To the reader: each result here is what a machine-learned model estimates the named functional would give, not a calculation or measurement. Some random noise has been added.

Note that the ML-estimated hybrid DFT (HSE06) binding energy of the complex for neutral defects (isolated defects minus complex) for the (Zr_Zn–Cuᵢ) defect complex in zinc blende ZnSe is 0.9 eV.
Within the ML-estimated hybrid DFT (HSE06) approximation, the pairing energy (positive means attraction) for neutral pair from neutral constituents for the complex formed by substitutional Ti on the Sn site and Mn in an interstitial position in α-stannous oxide takes the value 0.7 eV.
For rhenium on the W sublattice and the titanium adatom side by side in monolayer WS₂ (remark: all defects neutral), the defect-defect binding energy at the ML-estimated hybrid DFT (HSE06) level of theory is about 2.0 eV.
ML-estimated hybrid DFT (HSE06) | a defect pair of selenium replacing oxygen and a nickel interstitial defect in alpha-Al2O3 (R-3c) | binding energy of the complex for neutral defects (energy cost of separating the pair) | about 0.17 eV
Evaluating the E_bind (energy released on pairing) for neutral defects for an antimony–fluorine defect pair (SbO–FO) in cuprite Cu2O with ML-estimated hybrid DFT (HSE06) gives 2.2 eV.
Next is the (V$_{\mathrm{Si}}$ + Nb$_{\mathrm{Si}}$) complex in β-silicon nitride, where ML-estimated hybrid DFT (HSE06) puts the binding energy (positive if they attract) (between neutral defects) at 5.4 eV.
The short answer is that the ML-estimated hybrid DFT (HSE06) complex binding energy (isolated defects minus complex) for neutral defects for a defect pair of the B vacancy and interstitial W in hexagonal BN is 7.87 eV.
Note on Bi on Zr's site next to Si on O's site in monoclinic ZrO2 (P21/c): E$_{bind}$ for neutral pair from neutral constituents (isolated defects minus complex) with ML-estimated hybrid DFT (HSE06) is 4.2 eV.
Based on ML-estimated hybrid DFT (HSE06), the binding energy (positive if they attract) (between neutral defects) for N on O's site next to Te on O's site in wurtzite BeO (P63mc) is estimated at 2.9 eV.
Going by ML-estimated hybrid DFT (HSE06), the complex binding energy (neutral pair from neutral constituents, positive if bound) for the zirconium–boron complex (Zr_i–B_i) in InP (indium monophosphide) should be 1.6 eV.
ML-estimated hybrid DFT (HSE06) predicts the binding energy (positive if they attract) (between neutral defects) for a nearest-neighbor Va_P–Ag_Ga pair in zinc-blende gallium phosphide (F4̄3m) to be about 2.6 eV.
The E_bind (> 0 is attractive) for neutral pair from neutral constituents for Pdᵢ-Mnᵢ in 2H-MoS₂ (P6₃/mmc), according to ML-estimated hybrid DFT (HSE06), is 1.25 eV.
In the ML-estimated hybrid DFT (HSE06) description of a vacancy of O next to Ag on Sr's site in tetragonal SrTiO3 (I4/mcm), the binding energy (positive if they attract) (between neutral defects) is about 3.1 eV.
The ML-estimated hybrid DFT (HSE06) result for the binding energy (positive if they attract) (between neutral defects) of interstitial Al next to interstitial Mo in zinc-blende GaAs (F-43m) is 0.9 eV.
System: the Bi-Te pair (BiIn–TeAs) in CuAu-type In0.5Ga0.5As (ordered alloy structure); functional: ML-estimated hybrid DFT (HSE06); association energy (neutral defects, positive means attraction): 0.3 eV.
The ML-estimated hybrid DFT (HSE06) result for the complex binding energy for neutral defects (positive if bound) of a nearest-neighbor Sb_B–Zr_B pair in c-BN is about -0.2 eV.
